# Learned estimates of DFT results for real and hypothetical materials (not first-principles results)

We ran ML-r²SCAN with HSE06's shift on glassy NbGeO$_{x}$ (Nb:Ge = 54:46) (remark: a learned potential made the glass; this method failed a lab check) and found that its predicted E$_{Tauc}$ is 4.54 eV.
We ran ML-r²SCAN on amorphous Si68Nd18Sc14 oxynitride with 27% N (remark: a learned potential made the glass) and found that its predicted E$_{g}$ (with band tails) is 3.39 eV.
We ran ML-r²SCAN+rVV10 on cubic KZnF$_{3}$(100) on top of monoclinic BiO$_{2}$(100) (remark: this method failed a lab check) and found that its work of separation is 0.81 J m-2.
When aluminum titanate(100) in Cmc2$_{1}$, no. 36 (from the bulk band edges) is calculated with ML-HSE, the ionization potential (IP) is 7.86 eV.